Crystal & Functional & Remark & Density [g/cm³] \\
\hline
non-crystalline LaTiHfScO$_x$ (La:Ti:Hf:Sc = 68:14:12:6) & ML-r2SCAN+rVV10 & a learned potential made the glass & 6.3 \\
non-crystalline Si-B-Al-O-N (cation ratio Si:B:Al = 93:4:3, N/(N+O) = 0.46) & ML-r2SCAN+rVV10 & a learned potential made the glass & 2.7 \\
non-crystalline InZnWO$_x$ (In:Zn:W = 42:30:28) & ML-r2SCAN+rVV10 & a learned potential made the glass & 6.6 \\
non-crystalline AlSiYZnO$_x$ (Al:Si:Y:Zn = 54:27:13:6) & ML-r2SCAN+rVV10 & a learned potential made the glass & 3.3 \\
a-In–Pb–Ag–Ge (47 at.% In, 27 at.% Pb, 8 at.% Ag and 18 at.% Ge) & ML-r2SCAN+rVV10 & a learned potential made the glass & 7.4 \\
non-crystalline SnGaZnAlO$_x$ (Sn:Ga:Zn:Al = 45:36:11:8) & ML-r2SCAN+rVV10 & a learned potential made the glass & 5.9 \\
non-crystalline TaBO$_x$ (Ta:B = 52:48) & ML-r2SCAN+rVV10 & a learned potential made the glass & 5.4 \\
non-crystalline TiPbO$_x$ (Ti:Pb = 55:45) & ML-r2SCAN+rVV10 & a learned potential made the glass & 6.3 \\